{"formula": "LiCuP", "sg": "C2/m, No. 12", "xc": "ML-r2SCAN", "estimated bandgap [eV]": 0.00}
{"formula": "NiPd2Pt2", "sg": "P4/mmm", "xc": "ML-r2SCAN", "estimated bandgap [eV]": 0.00}